Estimated by a model fitted to DFT

Q: What does surrogate r2SCAN+rVV10 give for tetragonal CoPt (100)/orthorhombic Ca₂Si (001) (remark: this method failed a lab check: work of separation)?
A: The interfacial work of separation is 3.18 J/m².

Task: estimate the surrogate r2SCAN+rVV10 result for Cmcm LaRh(001) on Cmc21 HfGeTe4(010) (remark: this method failed a lab check: work of separation).
Answer: interfacial work of separation 1.57 J/m²

Task: estimate the surrogate r2SCAN+rVV10 result for bcc Ta (110)/cubic TaC (100).
Answer: interfacial work of separation 4.22 J/m²

Q: What does surrogate r2SCAN+rVV10 give for L10 MnPt (001)/tetragonal CoPt (001)?
A: The interfacial work of separation is 4.61 J/m².